Estimated by a model fitted to DFT

We ran estimated r2SCAN+rVV10 on tetragonal Hf3Te2(001) deposited on cubic Co2MnSn(100) and found that its ideal work of separation (W_sep) is 1.38 J/m².
We ran estimated r2SCAN+rVV10 on tetragonal GeO2(110) deposited on hexagonal MoS2(0001) and found that its ideal work of separation (W_sep) is 0.37 J/m².
When cubic Ca2Ta2O7(100) deposited on orthorhombic MgSiN2(010) is calculated with estimated r2SCAN+rVV10, the ideal work of separation (W_sep) is 1.49 J/m².
We ran estimated r2SCAN+rVV10 on hexagonal Pd2Ge(10-10) deposited on orthorhombic RuB2(001) and found that its ideal work of separation (W_sep) is 3.61 J/m².
When tetragonal Hf2Ge(112) deposited on cubic Rh(111) is calculated with estimated r2SCAN+rVV10, the ideal work of separation (W_sep) is 4.89 J/m².
When hexagonal YbSi2(10-11) deposited on orthorhombic PrScO3(100) is calculated with estimated r2SCAN+rVV10 (remark: this method failed a lab check: work of separation), the ideal work of separation (W_sep) is 1.44 J/m².
When P63/mmc Ti(10-10) on C2/m CoGe(001) is calculated with estimated r2SCAN+rVV10, the ideal work of separation (W_sep) is 5 J/m².
We ran estimated r2SCAN+rVV10 on orthorhombic CuSe2(010) deposited on cubic PdGa(100) and found that its ideal work of separation (W_sep) is 0.96 J/m².
When Pm-3m HfRu(100) on Pm-3m LuMg(100) is calculated with estimated r2SCAN+rVV10, the ideal work of separation (W_sep) is 4.37 J/m².
We ran estimated r2SCAN+rVV10 on Cmc21 MoP2(111) on P-3m1 CaMg2As2(0001) (remark: this method failed a lab check: work of separation) and found that its ideal work of separation (W_sep) is 1.12 J/m².
We ran estimated r2SCAN+rVV10 on rhombohedral B(01-12) deposited on rhombohedral NiTiO3(10-11) and found that its ideal work of separation (W_sep) is 2.39 J/m².
We ran estimated r2SCAN+rVV10 on orthorhombic BaPd(010) deposited on hexagonal Pm(0001) and found that its ideal work of separation (W_sep) is 1.3 J/m².
We ran estimated r2SCAN+rVV10 on NiAl(110) on a LaInO3(001) substrate (remark: this method failed a lab check: a work of adhesion's change between two substrates) and found that its separation work is 2.01 J/m².
We ran estimated r2SCAN+rVV10 on orthorhombic Ta5B6(010) deposited on monoclinic HfZrO4(001) [ferroelectric hafnia (100)] (remark: this method failed a lab check: work of separation) and found that its ideal work of separation (W_sep) is 1.58 J/m².
When cubic CoAl2O4(100) deposited on orthorhombic CaSnO3(010) is calculated with estimated r2SCAN+rVV10, the ideal work of separation (W_sep) is 2.68 J/m².
We ran estimated r2SCAN+rVV10 on cubic NiAl(110) deposited on rhombohedral Ti5Al2C3(0001) and found that its ideal work of separation (W_sep) is 4.17 J/m².